Neither calculated nor measured, every value below is a machine-learned model's estimate of what the named method would find. Some random noise has been added.

For the work of separation of the Au (111)/HfN (110) interface with 5.5 atoms of O per square nanometre (remark: not checked against measurements), ML-predicted r²SCAN yields 0.6 J m-2.
Turning to Pt (001) bonded to Hf-terminated SrHfO3 (010) with 6.0 B atoms per square nanometre in between (remark: not checked against measurements), the ML-predicted r²SCAN relaxed adhesion energy (work per area to split the interface, minimized over which surface keeps the impurity) amounts to about 1.81 J m-2.
In the case of Au (001) deposited over 4.3 atoms/nm² of P on HfGeO4 (001) (remark: not checked against measurements), the relaxed work of adhesion from ML-predicted r²SCAN is 0.0 J m-2.
For Ru (0001) on PdCoO2 (01-12) with 4.4e14 B atoms per square centimetre where the two meet (remark: not checked against measurements), the ML-predicted r²SCAN work of separation after relaxation is 2.4 J m-2.
The short answer is that the ML-predicted r²SCAN film-substrate work of separation (including relaxation, with the impurity remaining on the surface where it is more stable) for the Al (111)/AlF3 (01-12) junction incorporating 0.60 ML of H (remark: not checked against measurements) is 0.49 J m-2.
For the relaxed work of separation (cost per unit area of detaching the film, with the impurity on the more favourable face) for Ag (111) on Mo-terminated Mo2B (001) with a sheet density of 5.4e14 H atoms per cm² between them (remark: not checked against measurements), the ML-predicted r²SCAN value is 1.9 J m-2.
System: a layer of Ir (001) on a substrate of TiO2-terminated BaTiO3 (001) with 6.3 atoms/nm² of B sandwiched between them (remark: not checked against measurements); functional: ML-predicted r²SCAN; relaxed adhesion energy (work per area to split the interface, minimized over which surface keeps the impurity): 2.06 J m-2.
Within the ML-predicted r²SCAN approximation, the work of separation after relaxation for a film of Rh (111) on OsO2 (101) with Cl at 0.13 monolayer coverage at the interface (remark: not checked against measurements) takes the value about 1.0 J m-2.
Within ML-predicted r²SCAN+rVV10, the relaxed film-substrate work of separation for the Al (001)/C49-type TiSi2 (001) interface after the addition of Cl at an areal density of 4.2 nm^-2 (remark: this method has passed no lab check, and failed one on pairs that react) comes to 0.7 J m-2.
